compound	symmetry	case	functional	workfunction [eV]
NaAuZn	P-3m1	(01-12) surface	ML-DFT (LDA)	3.5
(011) CuCo₂Se₃ surface	Pnma, #62	-	ML-r²SCAN+rVV10	5.4
(221̄) Ge₅Bi₄ surface	C2/m, #12	-	ML-r²SCAN+rVV10	4.2
(101̄2) Ti₂CoGe₆ surface	P6/mmm, #191	-	ML-DFT (r2SCAN)	4.4
(100) Y₅Ru₄Te₅ surface	P4/n, #85	-	ML-r²SCAN+rVV10	3.5
(001) Li₃Mg₁₅In₁₄Pt surface	P4/mmm, #123	-	ML-DFT (r2SCAN)	3.8
Mg2Ga2Al3	P4/nmm	(110) surface	ML-DFT (r2SCAN)	4.0
(0001) Sc₄RuIn₂Ga surface	R3̄m, #166	-	ML-DFT (r2SCAN)	3.7
(001) Lu₃Mn₂Si₃ surface	Cmcm, #63	-	ML-DFT (r2SCAN)	3.3
(001) ZrTi₂Nb₄In surface	P4mm, #99	-	ML-r²SCAN+rVV10	3.9
(100) BiSn₄S₅ surface	I4, #79	-	ML-r²SCAN+rVV10	4.3
Ta3Al	P63/mmc	(0001) surface	ML-DFT (r2SCAN)	4.7
Zn5AlN4	I212121	(120) surface	ML-DFT (r2SCAN)	4.1
AcBiSb2Pt	R3m	(11-20) surface	ML-DFT-PBEsol	3.9
(102) BaRu₄Sn₆ surface	I4̄2m, #121	-	ML-DFT (LDA)	4.0
(001) MgPtSi₃ surface	I4mm, #107	-	ML-DFT (r2SCAN)	4.2
(010) Sm₃Pd₂Ge₂ surface	Cmcm, #63	-	ML-DFT (r2SCAN)	2.9
(101̄0) CuSc₆Si₂ surface	P6̄2m, #189	-	ML-DFT (r2SCAN)	3.2
(101̄0) Cs₂In₃Hg₃Pt₂ surface	P6̄m2, #187	-	ML-DFT (r2SCAN)	2.6
(130) Lu₃Be₂Si₃ surface	Cmcm, #63	-	ML-DFT (r2SCAN)	3.9
(101̄2) Mg₂Ta₂W₃Re₂ surface	P3̄m1, #164	-	ML-r²SCAN+rVV10	4.3
TaNbMoMn	F-43m	(110) surface	ML-DFT (r2SCAN)	4.5
Y2HfZn6	P6/mmm	(20-21) surface	ML-DFT (r2SCAN)	3.7
(120) Ca₂LaZnCu₈ surface	Pmmm, #47	-	ML-DFT (r2SCAN)	3.3